Machine-learned estimates follow: all values approximate what the named method would give, and none is a calculation or measurement. Some random noise has been added.

The entry for the As2V complex in Si (Fd-3m) after capturing a single Pt interstitial records the ML-HSE06 capture energy (drop in energy on adding one neutral interstitial to the neutral cluster) as 3.8 eV.
The entry for the Sb(0001)/cubic perovskite-type KMgF3(110) interface with 3.8e14 atoms/cm² of O (remark: this method failed a lab check: a work of adhesion's change between two substrates) records the ML-r2SCAN+rVV10 work of separation as 0.3 J/m².
Entry for the Al(001)/Al2O3(0001) (corundum structure) boundary decorated with Cr at an areal density of 5.1 nm^-2 (remark: not checked against measurements): ML-r2SCAN relaxed work of adhesion = 1.1 J/m2.
Estimated cluster binding energy (isolated neutral vacancy and dopants minus the neutral cluster) for the vacancy-dopant cluster BeTe2V in Ge (ML-HSE06): about 5.41 eV.
Turning to Zr at an interstitial site at the junction of NiB and Ge(110) (remark: an idealized interface), the ML-r2SCAN segregation energy (final minus initial energy as the dopant leaves the semiconductor interior for the best interface site) amounts to -3.0 eV.
With the ML-HSE06 functional, the neutral-pair binding energy for crystalline InGaZnO4, with Ga and Zn ordered in rows containing an interstitial Li atom and a single Te atom replacing O as nearest neighbours works out to -0.7 eV.
The table lists the ML-r2SCAN minimum segregation energy (interface minus semiconductor interior, at the most favourable site) for interstitial Al in the interfacial region of K/Si(001) (remark: an idealized interface) as -1.7 eV.
Applied to the Mn_i defect immediately neighbouring an interstitial Mo atom in bulk 2H-WSe2 (remark: all defects neutral), ML-HSE06 gives the defect-pair binding energy as about 2.1 eV.
Based on ML-HSE06, the pair binding energy (neutral charge states, negative if unbound) for the Al-on-Si substitution and an interstitial Ru atom side by side in SiGe (F-43m) is estimated at about 1.1 eV.
Note that the ML-r2SCAN+rVV10 relaxed work of adhesion for the interface between Ru(0001) and delafossite-type PdCoO2(01-12) containing Al at 5.8 atoms per nm² (remark: this method has passed no lab check, and failed one on pairs that react) is 2.8 J/m2.
The predicted pair binding energy for a pair of adjacent defects in monolayer WS2 comprising substitutional O on the S site and one Cl atom in place of a host S atom (remark: all defects neutral), using ML-HSE06, is 1.1 eV.
The association energy (energy released on pairing, with all species neutral) obtained with ML-HSE06 for a pair of adjacent defects in Si (Fd-3m) comprising the Cl_i defect and the Cr_i defect is 0.62 eV.
The separation energy per unit area (after relaxation, impurity kept on the side that minimizes the energy) obtained with ML-r2SCAN+rVV10 for Cu(001) bonded to 4H-type SiC(11-20) with 7.5 F atoms per square nanometre in between (remark: this method failed its lab check) is 1.39 J/m2.
Estimated relaxed work of adhesion for an overlayer of La(001) on Hf-ended SrHfO3(101) (orthorhombic perovskite structure) with F at 7.5 atoms per nm² at the buried interface (remark: not checked against measurements) (ML-r2SCAN): 1.45 J/m2.
Question: For Cd at a site normally held by La directly beside substitutional Te on the O site in hexagonal La2O3, what is the neutral-pair binding energy (positive when the pair is more stable than its separate neutral parts) in ML-HSE06? Answer: 1.4 eV.
For a system consisting of Be on a host lattice site at the Si(111) face beneath a layer of Hf3Si2 (U3Si2 type) (remark: an idealized interface), the ML-r2SCAN segregation energy (energy change on moving the dopant from inside the semiconductor to its most stable interface site) is about -1.92 eV.
